Estimated by a model fitted to DFT

compound	functional	remark	work of separation [J/m²]
hexagonal WC(10-10) with a body-centered cubic Nb(111) overlayer	estimated r2SCAN+rVV10	-	4.7
MgCu2-type ScNi2(111) with a face-centered cubic Al(111) overlayer	estimated r2SCAN+rVV10	-	4.43
SiO2(001) (I-42d) with an orthorhombic AuSn4(001) overlayer	estimated r2SCAN+rVV10	this method failed a lab check: work of separation	0.95
bct In(101) with a cubic Fe3O4(110) overlayer	estimated r2SCAN+rVV10	-	0.92